Approximate values from a learned model for possibly hypothetical materials (not first-principles results).

ML-r2SCAN with HSE06 band edges predicts that antisite Ta on the Ca sublattice (TaCa) in CaTaO3F (P-1) (growth conditions most conducive to defect formation) (remark: further charges may be stable) has a defect formation energy at mid-gap of -1.54 eV.